Approximate values from a learned model for materials that may not exist (not calculations):

SnSe$_3$ (space group P2$_1$/m) by ML-DFT (r2SCAN) => formation energy -0.2 eV atom⁻¹
TaN(10-10) (P-6m2)/orthorhombic GaO$_2$H(100) by ML-r2SCAN+rVV10 with HSE06 band edges (remark: this method failed a lab check) => n-SBH 2.0 eV
interface of Al$_{0.9375}$In$_{0.0625}$N with Ga$_{0.625}$In$_{0.375}$N grown on AlN(0001) by ML-HSE06 + spin-orbit coupling (remark: this method failed a lab check) => CBO (In$_{0.375}$Ga$_{0.625}$N relative to In$_{0.0625}$Al$_{0.9375}$N) -1.6 eV
YPd3 on β-Ga2O3(100) by ML-r2SCAN with HSE06 band edges (remark: this method failed a lab check) => n-SBH 0.3 eV
La$_2$O$_2$I (space group Fddd) by ML-DFT (r2SCAN) => r2SCAN plasma frequency 1.3 eV
GaIrSc$_2$ (space group R3m) by ML-DFT (r2SCAN) => bulk elastic modulus 112 GPa
CaZr0.5Sn0.5O3/LaGa0.25Sc0.75O3 on LSAT(001) by an ML model of a dielectric-dependent hybrid + spin-orbit coupling (remark: this method failed a lab check) => CBO (LaGa$_{0.25}$Sc$_{0.75}$O$_3$ relative to CaZr$_{0.5}$Sn$_{0.5}$O$_3$) 0.3 eV
CaSi$_2$Se$_3$O$_{10}$ (space group C2/c) by ML-DFT (r2SCAN) => static relative permittivity 7
AlSc$_2$MnO$_6$ (space group P-6m2) by ML-hybrid DFT (HSE06) => predicted energy gap 2.6 eV
interface of Ba$_{0.5}$Sr$_{0.5}$Zr$_{0.25}$Ge$_{0.75}$O$_3$ with SrGeO$_3$ grown on SrTiO$_3$(001) by an ML model of a dielectric-dependent hybrid + spin-orbit coupling (remark: this method failed a lab check) => CBO (SrGeO$_3$ relative to Ba$_{0.5}$Sr$_{0.5}$Zr$_{0.25}$Ge$_{0.75}$O$_3$) -2.1 eV
baryte-type BaSO$_4$(100)/W(110) interface by ML-r2SCAN+rVV10 with HSE06 band edges => n-SBH 3.1 eV
NbTlOBr$_4$ (space group C2) by ML-hybrid DFT (HSE06) => predicted energy gap 1.9 eV
CeTi7O16 (space group Cm) by ML-DFT (r2SCAN) => predicted energy gap 2.1 eV
GaAu$_4$Y (space group P2/m) by ML-DFT (r2SCAN) => formation energy -0.5 eV atom⁻¹
Mo$_2$FeNaO$_8$ (space group C2) by ML-r2SCAN+U (remark: without LO-TO splitting) => highest optical phonon frequency at Γ 972 cm^-1
Na2ThN2 (space group P-3m1) by ML-r2SCAN+rVV10 => effective mass of electrons 0.5 m_e
Al$_{12}$ScB$_6$ (space group R-3m), interchange of one B atom and one Al atom, charge: 0 by ML-DFT (r2SCAN) => site-exchange energy for two neighboring atoms 2.8 eV
rock salt-type LiCl(110)/Ir(111) interface by ML-r2SCAN+rVV10 with HSE06 band edges => n-SBH 4.4 eV
Sn$_3$Ni$_6$N$_4$ (space group P-6m2), (0001) surface by ML-DFT (r2SCAN) => electron work function 4.6 eV
Sc$_{0.69}$Y$_{0.31}$O$_{1.5}$ glass by ML-r2SCAN with HSE06's shift (remark: a learned potential made the glass; this method failed a lab check) => predicted Tauc gap 5.4 eV
Cd$_3$Sb$_6$TeAsBr$_7$ (space group P-3m1) by ML-hybrid DFT (HSE06) => predicted energy gap 1.0 eV
Y2MgScAs4Au2 (space group Amm2) by ML-PBEsol + spin-orbit coupling => resistivity ρ at 300 K 51 μΩ·cm
interface of AlAs with Ga$_{0.3125}$Al$_{0.6875}$Sb grown on GaAs(110) by ML-HSE06 + spin-orbit coupling (remark: this method failed a lab check) => CBO (Al$_{0.6875}$Ga$_{0.3125}$Sb relative to AlAs) -0.2 eV
PaV(PO4)2 (space group P-3m1) by ML-r2SCAN+U (remark: without LO-TO splitting) => highest optical phonon frequency at Γ 1138 cm^-1